# Properties predicted by machine learning for materials that may not exist

ML-r²SCAN run on tetragonal Ta2Nb2Ru [I4/mmm] finished: CIELAB lightness L* = 83
ML-r2SCAN+rVV10 run on tetragonal Sr4ThCO4 [I4/mmm] finished: CIELAB lightness L* = 48
ML-r²SCAN run on monoclinic LaPr7Mo4Pd8 [C2/m] finished: CIELAB lightness L* = 79
ML-r²SCAN run on Pt9GeSn2 [P4/mmm] finished: CIELAB lightness L* = 83
ML-r²SCAN run on monoclinic Hf4ScNb3Fe3C11 [P2/m] finished: CIELAB lightness L* = 74
ML-r²SCAN run on hexagonal SrLa2Mg6 [P6/mmm] finished: CIELAB lightness L* = 86
ML-r²SCAN run on Ni5CrRu4 [P4/mmm] finished: CIELAB lightness L* = 88
ML-r²SCAN run on orthorhombic La3Nb4Ge4 [Immm] finished: CIELAB lightness L* = 76
ML-r²SCAN run on monoclinic Pd2Ni5Au2 [C2/m] finished: CIELAB lightness L* = 85
ML-r²SCAN run on monoclinic ScCa2Sb [Pm] finished: CIELAB lightness L* = 66
ML-r²SCAN run on LaPd5As [P4/mmm] finished: CIELAB lightness L* = 77
ML-r²SCAN run on tetragonal Al4Co3Pt10Rh39F2 [P-4m2] finished: CIELAB lightness L* = 88